Estimates, from a fitted model

Columns: ML-estimated C11 [GPa]; ML-estimated Debye temperature θ_D [K]; ML-estimated highest phonon frequency [cm⁻¹]; ML-estimated melting temperature T_m [K]; ML-estimated formation enthalpy [eV/atom]
MoC, 618 756 590 2913 -0.19
ordered K0.5Rb0.5Br, 34.1 149 120 922 -2.03
CuI2, 28.0 134 180 649 -0.23
Sr2GeO4, 136 401 790 2056 -2.86
Ho2Zr2O7, 316 516 790 2556 -3.84
YSn12Ru4, 175 268 240 1355 -0.27
Ni0.23Pt0.77, 325 281 210 1758 -0.04
V0.96Ti0.04Si2, 359 772 440 1923 -0.40
GdRu4Sb12, 175 262 240 1393 -0.35
Sc0.752Cr0.188O, 287 617 590 2346 -3.31
K2PbF6, 40.4 207 520 846 -2.57
V0.7S0.3, 270 505 450 1895 -0.73
KNaSeO4, 58 321 920 933 -1.61
Ca3Tl2Br3F5, 68 201 360 992 -2.87
HoB2Ni2N, 320 434 980 1921 -0.78
Sr0.9Mn0.1LiF3, 124 450 470 1130 -3.72
PdPt2, 330 256 210 1896 -0.01
V3Sb7, 146 239 260 1229 -0.15
Te0.96S0.04, 32.6 150 190 658 -0.01
Al0.8Co6.32Ni0.044Pd0.836, 228 423 320 1531 -0.13
ZnS0.72O0.28, 133 352 470 1721 -1.21
Mg0.75Sr0.25O, 236 651 570 2344 -3.05
Ca3Nb2F16, 103 320 680 991 -3.69
ReMnPd, 300 357 250 1842 -0.11